Machine-learning estimates, not calculations

[ML-predicted HSE06] hafnon, HfSiO4, 1NN complex of one C atom in place of a host O atom with substitutional Be on the Si site: binding energy (positive if they attract) (Be_Si(-2) + C_O(-2) → Be_Si–C_O(-4)) = -2.19 eV